Machine-learning estimates, not calculations

Formula, Method, Remark, Result
TaN(10-11) (P-62m) with an YIr₂(110) (Fd-3m) overlayer, ML-r2SCAN+rVV10, -, ideal work of separation (W_sep) 3.58 J m-2
YGe(010) (Cmcm) with a Ni₃Si(111) (Pm-3m) overlayer, ML-r2SCAN+rVV10, -, ideal work of separation (W_sep) 3.04 J m-2
P63/mmc La(0001) on P4/nmm SnO(001), ML-r2SCAN+rVV10, this method failed a lab check: work of separation, ideal work of separation (W_sep) 0.93 J m-2
RbF(100) (Fm-3m) with a Cu₂CdSiTe₄(001) (I-42m) overlayer, ML-r2SCAN+rVV10, -, ideal work of separation (W_sep) 0.22 J m-2
HgF₂(111) (Fm-3m) with a CuSe₂(010) (Pnnm) overlayer, ML-r2SCAN+rVV10, this method failed a lab check: work of separation, ideal work of separation (W_sep) 0.74 J m-2
NiMnSb(100) (F-43m) with a TiN(100) (Fm-3m) overlayer, ML-r2SCAN+rVV10, -, ideal work of separation (W_sep) 2.95 J m-2
Sr₂Ru₃O₁₀(100) (C2/m) with a Ta(100) (Im-3m) overlayer, ML-r2SCAN+rVV10, -, ideal work of separation (W_sep) 3.98 J m-2
Nb₃S₄(11-20) (P6₃/m) with a Hf₂Ge(101) (I4/mcm) overlayer, ML-r2SCAN+rVV10, -, ideal work of separation (W_sep) 1.85 J m-2
CsPbF₃(110) (Pm-3m) with a Ta₃Al₂C(110) (P4₁32) overlayer, ML-r2SCAN+rVV10, this method failed a lab check: work of separation, ideal work of separation (W_sep) 1.72 J m-2
Pd₃S(001) (Cmcm) with a NdTe(100) (Fm-3m) overlayer, ML-r2SCAN+rVV10, -, ideal work of separation (W_sep) 2.4 J m-2
Pb(001) on Ta-ended Ta2N(10−11) (ε-Fe2N structure), ML-r2SCAN+rVV10, "this method has passed no lab check, and failed one on pairs that react", separation work 2.7 J m-2
Ir₄Si₅(100) (P2₁/m) with a Rh(111) (Fm-3m) overlayer, ML-r2SCAN+rVV10, -, ideal work of separation (W_sep) 3.79 J m-2
CuAlTe₂(001) (I-42d) with a TiN(100) (Fm-3m) overlayer, ML-r2SCAN+rVV10, this method failed a lab check: work of separation, ideal work of separation (W_sep) 0.58 J m-2
Pbcm TlF(100) on Pnma GdScO3(100), ML-r2SCAN+rVV10, -, ideal work of separation (W_sep) 0.61 J m-2
In(101) (I4/mmm) with a MnBi(10-10) (P6₃/mmc) overlayer, ML-r2SCAN+rVV10, -, ideal work of separation (W_sep) 0.96 J m-2
Ba₃V₂O₈(0001) (R-3m) with a Rb₂Te(111) (Fm-3m) overlayer, ML-r2SCAN+rVV10, -, ideal work of separation (W_sep) 0.71 J m-2
V₃Ge(100) (Pm-3n) with a Ru₇B₃(10-10) (P6₃mc) overlayer, ML-r2SCAN+rVV10, -, ideal work of separation (W_sep) 5.62 J m-2
P63/mmc Ti2AlN(0001) on Pm-3m TmMg(100), ML-r2SCAN+rVV10, -, ideal work of separation (W_sep) 3.07 J m-2
Cu₆Sn₅(001) (C2/c) with a HoMg(100) (Pm-3m) overlayer, ML-r2SCAN+rVV10, -, ideal work of separation (W_sep) 2.81 J m-2
LaMg₃(111) (Fm-3m) with a La(100) (Fm-3m) overlayer, ML-r2SCAN+rVV10, -, ideal work of separation (W_sep) 1.49 J m-2
Ce(111)–PdSi(011) interface, ML-r2SCAN+rVV10, "this method has passed no lab check, and failed one on pairs that react", separation work 3.17 J m-2
MoGe₂(101) (Pnma) with a VH₂(111) (Fm-3m) overlayer, ML-r2SCAN+rVV10, -, ideal work of separation (W_sep) 2.15 J m-2
P4/mmm FeNi(100) on Fm-3m NaH(100), ML-r2SCAN+rVV10, this method failed a lab check: work of separation, ideal work of separation (W_sep) 1.22 J m-2
BN(0001) (P6₃/mmc) with a MgPdF₆(0001) (R-3) overlayer, ML-r2SCAN+rVV10, -, ideal work of separation (W_sep) 0.61 J m-2